Surrogate-model predictions

crystal, functional, remark, work of separation [J/m²]
Pa-3 ZnSe2(110) on F-43m ScPtSb(110), ML-predicted r²SCAN+rVV10, -, 1.7
P-3m1 Sb2Te(0001) deposited on Pm-3m Fe4N(100), ML-predicted r²SCAN+rVV10, -, 2
Imm2 Cu2SnTe3(101) deposited on P21/c Co2Al9(101), ML-predicted r²SCAN+rVV10, -, 1.7
Pnma Ir2Si(010) on R-3c NdAlO3(10-14), ML-predicted r²SCAN+rVV10, this method failed a lab check: work of separation, 1.7
P21/c Mg3P2O8(011) deposited on P21 HfZrO4(102) [ferroelectric hafnia (210)], ML-predicted r²SCAN+rVV10, -, 1.2
Pm-3m HfIr3(110) deposited on Pm-3m Sr3SnO(100), ML-predicted r²SCAN+rVV10, -, 2.7
R-3m SrZrN2(10-14) deposited on F-43m NbFeSb(110), ML-predicted r²SCAN+rVV10, -, 1.5
Pb(001) on top of ZnGa2O4(001) (spinel structure), ML-predicted r²SCAN+rVV10, this method failed a lab check: a work of adhesion's change between two substrates, 0.7
Im-3m Na(110) deposited on Pnma TiSi(001), ML-predicted r²SCAN+rVV10, -, 1.2
Ia-3 Ho2O3(100) deposited on P63mc GaN(11-20), ML-predicted r²SCAN+rVV10, -, 1.3
I4/mmm Mn2Au(001) deposited on Fm-3m Pt(111), ML-predicted r²SCAN+rVV10, -, 4.4
Pm-3m AuZn(100) deposited on Pnma Ir3Si4(100), ML-predicted r²SCAN+rVV10, -, 2.8
P6222 TaGe2(0001) on P42/mnm CoGa3(111), ML-predicted r²SCAN+rVV10, -, 2.3
Fm-3m LiF(100) deposited on C2/m Ca3V2O8(100), ML-predicted r²SCAN+rVV10, -, 0.5
Pbam Ru5Si3(100) deposited on Pm-3m TiTc(110), ML-predicted r²SCAN+rVV10, -, 5
P63/mmc Zn(10-10) on Pm-3m NbRh3(100), ML-predicted r²SCAN+rVV10, -, 3.9
Ia-3 Gd2O3(110) deposited on R-3c LaAlO3(10-14), ML-predicted r²SCAN+rVV10, -, 1.7
P4/mmm TiAl(001) on Pnma Cr3C(011), ML-predicted r²SCAN+rVV10, -, 5.3
I4/mmm ZrH2(101) on I-42d CaGeN2(001), ML-predicted r²SCAN+rVV10, this method failed a lab check: work of separation, 2.1
P-6m2 WC(11-20) on Fm-3m K2Te(110), ML-predicted r²SCAN+rVV10, this method failed a lab check: work of separation, 1.1
R-3m MgAl2Se4(0001) on P4/nmm LaOF(001), ML-predicted r²SCAN+rVV10, -, 0.3
C2/m CuAl(10-1) deposited on P6/mmm AlB2(0001), ML-predicted r²SCAN+rVV10, -, 2.5
Pnma NdRhO3(100) deposited on R-3c Cr2O3(01-12), ML-predicted r²SCAN+rVV10, -, 1.9
I4/mmm In(001) deposited on I-42m Ag2ZnSnS4(001), ML-predicted r²SCAN+rVV10, this method failed a lab check: work of separation, 1
Pnma Pt2Ge3(201) on Cmcm TlI(111), ML-predicted r²SCAN+rVV10, this method failed a lab check: work of separation, 0.6
Fm-3m Pt(110) deposited on R-3m NaYS2(10-14), ML-predicted r²SCAN+rVV10, this method failed a lab check: work of separation, 2.1
R-3m Ti8C5(01-12) deposited on Fm-3m VN(100), ML-predicted r²SCAN+rVV10, -, 2.3
Pbcn Mo2C(111) deposited on I4/mmm NbPd3(101), ML-predicted r²SCAN+rVV10, -, 4.9
P42/mnm RuO2(100) deposited on R-3m LaCuO2(01-12), ML-predicted r²SCAN+rVV10, this method failed a lab check: work of separation, 1.1
Fm-3m Ir2P(110) deposited on Pa-3 RuS2(100), ML-predicted r²SCAN+rVV10, this method failed a lab check: work of separation, 2.3
P6/mmm YB2(10-11) deposited on R-3 In6WO12(0001), ML-predicted r²SCAN+rVV10, this method failed a lab check: work of separation, 2.5
Fm-3m Pb(111) deposited on Pm-3m PdCu3(111), ML-predicted r²SCAN+rVV10, -, 2.1